Task: estimate the ML-r²SCAN result for YPtSn intermetallic (#62).
Answer: lightness (L*) 71.6

Task: estimate the ML-r²SCAN result for VRh5Zn4 (P4/mmm).
Answer: lightness (L*) 79.0

Q: What does ML-r²SCAN give for LaPd6Ag6 intermetallic (#71)?
A: The lightness (L*) is 78.1.

Task: estimate the ML-r²SCAN result for the calcium yttrium titanium phosphide Ca2YTiP4 (#10).
Answer: lightness (L*) 67.1

Task: estimate the ML-r²SCAN result for TaMn6 (R-3).
Answer: lightness (L*) 78.8

Task: estimate the ML-r²SCAN result for La3YNi2 intermetallic (#12).
Answer: lightness (L*) 79.0

Task: estimate the ML-r²SCAN result for HoW2Co2 intermetallic (#139).
Answer: lightness (L*) 79.1

Task: estimate the ML-r²SCAN result for the aluminum cadmium silver germanide Al24CdAg3Ge8 (#6).
Answer: lightness (L*) 88.1

Task: estimate the ML-r²SCAN result for Y2Fe2IrAu intermetallic (#7).
Answer: lightness (L*) 77.6

Q: What does ML-r²SCAN give for Ca2Sc2Al5Pt10Au5 (#35)?
A: The lightness (L*) is 79.4.

Task: estimate the ML-r²SCAN result for Ba4Ti2Al7In2Co (#71).
Answer: lightness (L*) 76.6

Q: What does ML-r²SCAN give for La2Ag3ZnGa4 (P-4m2)?
A: The lightness (L*) is 78.7.

Q: What does ML-r²SCAN give for the sodium actinium titanium oxide Na4AcTi3O12 (#229)?
A: The lightness (L*) is 34.2.

Task: estimate the ML-r²SCAN result for the holmium magnesium indium silicide Ho4Mg6InSi3 (#121).
Answer: lightness (L*) 78.5

Q: What does ML-r²SCAN give for Be8V8FeOs3 (P4/mbm)?
A: The lightness (L*) is 80.1.

Task: estimate the ML-r²SCAN result for Y12MnZn3Te4S12 (I4/mmm).
Answer: lightness (L*) 53.1